1. (110)-oriented Sr3Mg3Au2O10 surface (Ccce), from the bulk band edges: ML-r2SCAN+U ionization potential 4.78 eV
2. FrAuBr3 (I4/mmm), (101) surface, from the bulk band edges: ML-HSE06 hybrid DFT ionization potential 6.15 eV
3. BaTe (P63mc), (11-20) surface, from the bulk band edges: ML-r2SCAN+rVV10 ionization potential 4.55 eV
4. CsPb (I41/acd), (101) surface, from the bulk band edges: ML-HSE06 hybrid DFT ionization potential 2.32 eV
5. (210)-oriented Zr3TiO8 surface (P-43m), from the bulk band edges: ML-r2SCAN meta-GGA ionization potential 7.25 eV
6. (011)-oriented MgFe(SO3)2 surface (P-1), from the bulk band edges: ML-HSE06 hybrid DFT ionization potential 6.52 eV
7. (100)-oriented MnPaNpO6 surface (C2/c), from the bulk band edges: ML-r2SCAN+U ionization potential 4.84 eV
8. KTeO2F (P21/m), (100) surface, from the bulk band edges: ML-r2SCAN meta-GGA ionization potential 5.68 eV